YSi(010)/PtCoO2(0001) junction by ML-r2SCAN+rVV10 => shortest distance across 2.4 Å
PbSe(100)/cubic CdS(100) junction, lattice match 2 by ML-r2SCAN+rVV10 => shortest distance across 2.8 Å
tetragonal YSi2(001)/Y2SiO5(11-1) junction by ML-r2SCAN+rVV10 => shortest distance across 1.7 Å
Fe(110)/cubic CdSe(110) junction by ML-r2SCAN+rVV10 => shortest distance across 2.5 Å
MgF2(100)/MgAl2O4(100) junction by ML-r2SCAN+rVV10 => shortest distance across 1.8 Å
Y2BiO2(001)/SiS2(010) junction by ML-r2SCAN+rVV10 => shortest distance across 2.8 Å
NiAl(111)/cubic ZnO(100) junction by ML-r2SCAN+rVV10 => shortest distance across 1.8 Å
P42/mnm MoO2(101) on R-3c Ga2O3(0001) by ML-r2SCAN+rVV10 => shortest distance across 1.9 Å